# Values estimated by a neural network for possibly hypothetical materials (not simulated directly)

| Compound | Symmetry | Case | Theory | Remark | Ionization potential [eV] |
|---|---|---|---|---|---|
| C10H18Cu2N4O10 | P-1 | (010) surface, from the bulk band edges | ML-HSE | - | 6.56 |
| AgGaSSe | Cc | (010) slab, from the bulk band edges | ML-r²SCAN+rVV10 | - | 5.80 |
| AlB2Ca2CrO4Te4 | Ccc2 | (010) slab, from the bulk band edges | ML-r²SCAN | - | 5.15 |
| CuLa3O2S3 | Pnma | (210) slab, from the bulk band edges | ML-HSE | - | 4.65 |
| BeC4N4Ni | P42/mcm | (111) slab, from the bulk band edges | ML-HSE | - | 8.14 |
| Dy2HfO5 | Cmcm | (131) slab, from the bulk band edges | ML-r²SCAN | 4f levels left out | 6.14 |
| Ca2TiVO6 | P21/c | (011) surface, from the bulk band edges | ML-r²SCAN+U | - | 4.64 |
| CsRbSb2Cl2F6 | P1 | (112) surface, from the bulk band edges | ML-r²SCAN | - | 6.67 |
| F6Li2Th | P321 | (01-11) slab, from the bulk band edges | ML-r²SCAN | - | 9.73 |
| B6Hf2Mg3O16 | P-1 | (011) slab, from the bulk band edges | ML-r²SCAN | - | 7.96 |
| GeNbO6Sc | P-1 | (10-1) slab, from the bulk band edges | ML-HSE | - | 8.53 |
| F7H8N2Pa | P21/c | (10-1) slab, from the bulk band edges | ML-HSE | - | 9.91 |
| Br2Mg | P-3m1 | (10-10) slab, from the bulk band edges | ML-HSE | - | 8.35 |
| O4Zn2Zr | C2/m | (100) slab, from the bulk band edges | ML-HSE | - | 7.15 |
| BaMnO3 | P63/mmc | (21-30) surface, from the bulk band edges | ML-HSE | - | 6.67 |
| Ba3B2N4 | P212121 | (101) surface, from the bulk band edges | ML-HSE | - | 3.27 |
| AgFr2SbSe4 | P-1 | (001) slab, from the bulk band edges | ML-r²SCAN+rVV10 | - | 4.48 |
| C9H3Cl3N4O5 | P21 | (100) surface, from the bulk band edges | ML-r²SCAN+rVV10 | - | 6.49 |
| CaFMgSb | P4/nmm | (001) slab, from the bulk band edges | ML-r²SCAN | - | 3.59 |
| CaMn2P2 | P-3m1 | (10-11) surface, from the bulk band edges | ML-r²SCAN | - | 3.72 |
| O7P2Sr2 | C2/m | (001) slab, from the bulk band edges | ML-HSE | - | 7.88 |
| Li4MgO3 | R-3m | (10-14) slab, from the bulk band edges | ML-HSE | - | 5.33 |
| MgYO3 | P21/c | (010) surface, from the bulk band edges | ML-r²SCAN | - | 6.04 |
| F6PtSr | R-3m | (01-12) slab, from the bulk band edges | ML-r²SCAN | - | 8.39 |
| AgCl2O14P3Sr7 | P-1 | (001) slab, from the bulk band edges | ML-r²SCAN | - | 4.78 |
| ordered BaSe0.8S0.2 | Immm | (010) slab, from the bulk band edges | ML-r²SCAN+rVV10 | - | 4.62 |
| La3OPSe2 | C2/m | (001) slab, from the bulk band edges | ML-HSE | - | 5.54 |
| O12Ru2S3 | R-3 | (10-11) slab, from the bulk band edges | ML-HSE | - | 7.76 |
| KZnAlS3 | Cc | (010) surface, from the bulk band edges | ML-r²SCAN | - | 5.75 |
| Fr2ReI6 | Fm-3m | (110) surface, from the bulk band edges | ML-r²SCAN+rVV10 | - | 5.89 |
| TeSe3 | P21/m | (001) surface, from the bulk band edges | ML-r²SCAN+rVV10 | - | 5.06 |
| Cu2Ag8Bi11Rh7S32 | Cm | (100) surface, from the bulk band edges | ML-HSE | - | 5.26 |